# Surrogate-model predictions for possibly hypothetical materials

With ML-DFT-r2SCAN, we obtain for ZrGeSb (P4/nmm) (remark: without LO-TO splitting) a highest phonon wavenumber at q = 0 (without LO–TO splitting) of 222 cm-1. Calculations on SrBi2ZrO6 (R3) with ML-DFT-r2SCAN (remark: without LO-TO splitting) yield a highest phonon wavenumber at q = 0 (without LO–TO splitting) of 641 cm-1.